Machine-learning estimates, not calculations

At the surrogate r²SCAN+rVV10 level, orthorhombic iridium monosilicide (010) on tetragonal niobium phosphide (101) shows a work of separation of 3.48 J/m².
According to surrogate r²SCAN+rVV10, P6422 TaSi2(10-11) on Im-3m Mo(110) has a work of separation of 4.33 J/m².
According to surrogate r²SCAN+rVV10, trigonal silicon ditelluride (01-11) on orthorhombic platinum monogermanide (011) has a work of separation of 0.89 J/m².
At the surrogate r²SCAN+rVV10 level, monoclinic molybdenum dioxide (10-1) on trigonal gallium phosphate (10-10) (remark: this method failed a lab check: work of separation) shows a work of separation of 1.15 J/m².
At the surrogate r²SCAN+rVV10 level, hexagonal hafnium (10-11) on C40 niobium digermanide (0001) shows a work of separation of 3.95 J/m².
According to surrogate r²SCAN+rVV10, rhombohedral bismuth (0001) on tetragonal Cs2HgO2 (101) (remark: this method failed a lab check: work of separation) has a work of separation of 0.22 J/m².
According to surrogate r²SCAN+rVV10, fluorite-type nickel disilicide (111) on hexagonal palladium monotelluride (0001) has a work of separation of 2.56 J/m².
According to surrogate r²SCAN+rVV10, cobalt (0001) on a tungsten carbide-type molybdenum monocarbide (10−10) substrate (remark: this method has passed no lab check, and failed one on pairs that react) has a work of separation of 4.73 J/m².
At the surrogate r²SCAN+rVV10 level, aluminum (001) on a TiSi-ended Mn5Si3-type pentatitanium trisilicide (10−11) substrate (remark: this method has passed no lab check, and failed one on pairs that react) shows a work of separation of 2.77 J/m².
According to surrogate r²SCAN+rVV10, CaCu5-type ThIr5 (11-21) on hexagonal LaZn5 (11-21) has a work of separation of 4.28 J/m².
According to surrogate r²SCAN+rVV10, hexagonal chromium aluminum carbide (10-10) on orthorhombic silicon diselenide (010) (remark: this method failed a lab check: work of separation) has a work of separation of 0.81 J/m².
At the surrogate r²SCAN+rVV10 level, orthorhombic SrNbO3 (010) on cubic SrHg (100) shows a work of separation of 2.04 J/m².